- ordered CaCo2Si1.5Ge0.5 in #128: ML-r2SCAN orientation-averaged linear expansion coefficient α(300 K) 11.2 10⁻⁶/K